ML estimates (not first-principles results)

Formula	Symmetry	System	Functional	Remark	Result
a-(In$_2$O$_3$)$_{0.294}$(ZrO$_2$)$_{0.397}$(P$_2$O$_5$)$_{0.176}$(GeO$_2$)$_{0.132}$	-	-	ML-r2SCAN meta-GGA	a learned potential made the glass	static dielectric constant ε$_0$ 13.1
NaW$_2$O$_5$(SbO$_4$)	P$\bar{4}$, No. 81	vacancy on the oxygen sublattice (V$_{O}$), growth conditions most conducive to defect formation	ML-r²SCAN with HSE06 band edges	further charges may be stable	E$_{form}$ (E$_F$ at midgap) -0.23 eV
rubidium calcium fluoride (110) [Pm$\bar{3}$m]/silica(10$\bar{1}$1) [P3$_2$21], fit 2	-	-	ML-r²SCAN+rVV10	this method failed a lab check	interface separation energy 2.17 J/m^2
Ra$_5$V$_3$O$_{12}$F	C2/m, No. 12	-	ML-r2SCAN meta-GGA	-	modulus of rigidity 24.0 GPa